Learned estimates of DFT results for known or invented materials

La3IrO7 in Cmcm, (110) surface by ML-r2SCAN meta-GGA -> E_vac − EF 3.8 eV
CaVP4O12 in C2/c by ML-r2SCAN+U (remark: without LO-TO splitting) -> maximum zone-center phonon frequency (no LO-TO splitting) 1332 1/cm
ZrCoP in Pmmn, orthorhombic, (011) surface by ML-BEEF-vdW, on RPBE's structures -> BEEF-vdW-computed energy of adsorption for CO -2.3 eV
takedaite (calcium orthoborate), (01-12) surface, from the bulk band edges by ML-HSE06 hybrid DFT -> ionization energy 6.6 eV
PtCoO2 in contact with Si(111) by ML-r2SCAN meta-GGA -> interfacial energy per unit area (γ_int) -5.0 J/m^2
Sc4TcGe2Se5 in C2/m, monoclinic, (20-1) surface by ML-DFT (PBEsol) -> surface energy γ 0.5 J/m^2
Sc3Cu2Ag in P4/nmm, (001) surface by ML-DFT-LDA -> surface energy γ 1.6 J/m^2
ScCrO4Cl in C2/m, Cr migration by the vacancy mechanism, charge: 2, path: the easiest by ML-r2SCAN on a learned potential's paths -> migration energy 2.0 eV
indium phosphate in C2221, orthorhombic by ML-r2SCAN meta-GGA -> hole eff. mass 4 mₑ
AlAs3O9 in C2/c, monoclinic, (10-1) surface by ML-r2SCAN meta-GGA -> ionization energy 8.3 eV
EuCu2Al3 in P6/mmm, hexagonal, (0001) surface by ML-r2SCAN meta-GGA -> E_vac − EF 3.9 eV
Ta5Si3 in contact with AlN(000-1) by ML-r2SCAN with HSE06 band edges (remark: this method failed a lab check) -> Schottky barrier to the conduction band 2.4 eV
Ba4AgAuO6 in Cmcm, S on O's site by ML-r2SCAN with HSE06 band edges (remark: further charges may be stable) -> (0/+1) CTL above the VBM 0.5 eV
SnH3CPO3 in P21/c, monoclinic, interstitial oxygen (O_i) by ML-HSE06 hybrid DFT (remark: further charges may be stable) -> (0/+1) CTL above the VBM 0.6 eV
aminophenazone in P21, monoclinic by ML-HSE06 hybrid DFT -> estimated bandgap 4.5 eV
Hf2Ni3Sn2 in R3m, rhombohedral by ML-r2SCAN meta-GGA -> compression modulus 151 GPa
ErAlTl2SbAu5 in R3m, rhombohedral by ML-HSE06 hybrid DFT (remark: 4f levels left out) -> estimated bandgap 0.0 eV
Cu(100) contact to monolayer SnS2 by ML-r2SCAN+rVV10 -> work of adhesion W_adh for rigid separation 3.9 J/m^2
Y9Mg5Al6Au20 in R-3m by ML-r2SCAN meta-GGA -> estimated bandgap 0.0 eV
Ba12Ra2SiBi12Se37 in P-1 by ML-HSE06 hybrid DFT -> high-frequency dielectric constant ε∞ 8
Ca2Mg7InCu3Ag in P1, triclinic, (001) surface by an ML model of the study of adsorption in HSE06+D4 (starting from r2SCAN's structures) -> energy of adsorption of oxygen from D4-corrected HSE06 -1.9 eV
As-S-Sn glass (39 at.% S and 18 at.% Sn, balance As) by ML-HSE06 hybrid DFT (remark: a learned potential made the glass) -> estimated bandgap energy with band tails omitted 1.8 eV
antifluorite Ir2P(111)/tetragonal ZnF2(100) stack by ML-r2SCAN+rVV10 (remark: this method failed a lab check) -> separation work 0.6 J/m^2
lutetium borate in Pnc2, orthorhombic, (010) surface by ML-r2SCAN meta-GGA -> ionization energy 6.7 eV
trirutile-type lithium hexafluorotitanate by ML-r2SCAN meta-GGA -> ε(0) 9
Ge2TeSe in R3m, rhombohedral, carbon-for-tellurium substitution (C_Te) by ML-DD-RSH-CAM (remark: further charges may be stable) -> (−1/0) CTL above the VBM 0.0 eV
Sr2GdFe3O8 in P4/mmm by ML-r2SCAN+U -> compression modulus 150 GPa
Sn4As3 in contact with InAs(110) by ML-r2SCAN meta-GGA -> interfacial energy per unit area (γ_int) 0.5 J/m^2
Ni-P glass (47 at.% P, balance Ni) by ML-r2SCAN meta-GGA (remark: a learned potential made the glass) -> density ρ 5.8 g/cm³
TaPt in P4/mmm, (111) surface by ML-r2SCAN meta-GGA -> surface energy γ 2.5 J/m^2
NaNdS2 in R-3m, rhombohedral by ML-HSE06 hybrid DFT (remark: 4f levels left out) -> estimated bandgap 3.0 eV
CsAg3Se2 in Pm-3, cubic by ML-r2SCAN meta-GGA -> hole eff. mass 0.8 mₑ